Q: What does ML-r2SCAN+rVV10 give for a-Si0.81Na0.1Y0.09O1.805 (remark: a learned potential made the glass)?
A: The dens. is 2.53 g/cm³.

Task: estimate the ML-r2SCAN+rVV10 result for a-La0.23As0.29Te0.48 (remark: a learned potential made the glass).
Answer: dens. 5.63 g/cm³

Task: estimate the ML-r2SCAN+rVV10 result for amorphous silicon zinc phosphorus lanthanum oxide (Zn/(Si+Zn+P+La) = 0.25, P/(Si+Zn+P+La) = 0.25, La/(Si+Zn+P+La) = 0.06) (remark: a learned potential made the glass).
Answer: dens. 3.10 g/cm³

Task: estimate the ML-r2SCAN+rVV10 result for amorphous Sn66Hf18Ga16 oxide (remark: a learned potential made the glass).
Answer: dens. 6.94 g/cm³

Q: What does ML-r2SCAN+rVV10 give for amorphous Si61Hf39 oxide (remark: a learned potential made the glass)?
A: The dens. is 4.70 g/cm³.

Q: What does ML-r2SCAN+rVV10 give for amorphous Ag44Mg31Zn25 oxide (remark: a learned potential made the glass)?
A: The dens. is 5.72 g/cm³.

Task: estimate the ML-r2SCAN+rVV10 result for a-Nb0.17Ge0.23Te0.6 (remark: a learned potential made the glass).
Answer: dens. 5.49 g/cm³

Q: What does ML-r2SCAN+rVV10 give for a-Ge0.3Te0.06Se0.64 (remark: a learned potential made the glass)?
A: The dens. is 4.22 g/cm³.

Q: What does ML-r2SCAN+rVV10 give for amorphous Si59La41 oxynitride with 68% N (remark: a learned potential made the glass)?
A: The dens. is 4.72 g/cm³.

Q: What does ML-r2SCAN+rVV10 give for amorphous Te58Al24Zr18 oxide (remark: a learned potential made the glass)?
A: The dens. is 4.96 g/cm³.

Task: estimate the ML-r2SCAN+rVV10 result for amorphous P20As61Sb19 (remark: a learned potential made the glass).
Answer: dens. 4.90 g/cm³

Q: What does ML-r2SCAN+rVV10 give for amorphous Ta67La19Al14 oxide (remark: a learned potential made the glass)?
A: The dens. is 7.05 g/cm³.

Task: estimate the ML-r2SCAN+rVV10 result for amorphous Hf62Nb21As17 oxide (remark: a learned potential made the glass).
Answer: dens. 7.30 g/cm³

Task: estimate the ML-DFT (r2SCAN) result for amorphous Ni34B56Hf10 (remark: a learned potential made the glass).
Answer: dens. 8.21 g/cm³

Q: What does ML-DFT (r2SCAN) give for amorphous Ni0.88Al0.1Cr0.02 alloy (remark: a learned potential made the glass)?
A: The dens. is 8.33 g/cm³.

Q: What does ML-r2SCAN+rVV10 give for a-La0.53Lu0.32Ti0.15O1.575 (remark: a learned potential made the glass)?
A: The dens. is 6.85 g/cm³.

Task: estimate the ML-r2SCAN+rVV10 result for amorphous Mg90Sb10 oxide (remark: a learned potential made the glass).
Answer: dens. 3.53 g/cm³

Task: estimate the ML-DFT (r2SCAN) result for a-Fe0.52B0.27P0.21 (remark: a learned potential made the glass).
Answer: dens. 6.26 g/cm³

Task: estimate the ML-DFT (r2SCAN) result for amorphous Co70Ta17Zn8Zr5 (remark: a learned potential made the glass).
Answer: dens. 10.71 g/cm³

Q: What does ML-r2SCAN+rVV10 give for a-Al0.24Si0.13Se0.63 (remark: a learned potential made the glass)?
A: The dens. is 3.58 g/cm³.

Q: What does ML-r2SCAN+rVV10 give for a-LaYAlOxNy (La:Y:Al = 54:28:18, O:N = 61:39) (remark: a learned potential made the glass)?
A: The dens. is 5.52 g/cm³.

Q: What does ML-r2SCAN+rVV10 give for amorphous Ge22As17Se61 (remark: a learned potential made the glass)?
A: The dens. is 4.24 g/cm³.

Task: estimate the ML-r2SCAN+rVV10 result for a-Mg0.89Ga0.07Si0.04O1.075 (remark: a learned potential made the glass).
Answer: dens. 3.13 g/cm³

Q: What does ML-r2SCAN+rVV10 give for a-Si0.57B0.3La0.13O1.785 (remark: a learned potential made the glass)?
A: The dens. is 2.79 g/cm³.